Surrogate-model predictions

Task: estimate the ML-predicted r2SCAN+rVV10 result for the Cmcm nickel monoboride (010)/P-6m2 tungsten carbide (10-10) interface.
Answer: ideal work of separation 3.15 J/m^2

Q: What does ML-predicted r2SCAN+rVV10 give for the Fm-3m silver(111)/I4/mmm NbPd3(101) interface?
A: The ideal work of separation is 2.85 J/m^2.

Q: What does ML-predicted r2SCAN+rVV10 give for Cmcm CaTi2O4(010) on Pnma SrCaGe(100) (remark: this method failed a lab check: work of separation)?
A: The ideal work of separation is 1.35 J/m^2.

Q: What does ML-predicted r2SCAN+rVV10 give for the P4/mmm platinum manganese (101)/P6/mmm SrPd5(10-10) interface?
A: The ideal work of separation is 3.62 J/m^2.